Surrogate-model predictions for materials that may not exist (not calculations)

NiCu₂F₈ (space group P2₁)
functional: ML-r2SCAN+U and HSE06
static dielectric constant: 6.3

Co₂U₇Mg₅S₇O₄₃ (space group P1̄)
functional: ML-r2SCAN+U and HSE06
static dielectric constant: 10